Machine-learning estimates, not calculations

## GeS(100) covered by MgH$_{2}$(100)
ML-predicted r2SCAN+rVV10 results
ideal work of separation: 0.27 J m⁻²

## TiSi(210) covered by CuAu(101)
ML-predicted r2SCAN+rVV10 results
ideal work of separation: 2.6 J m⁻²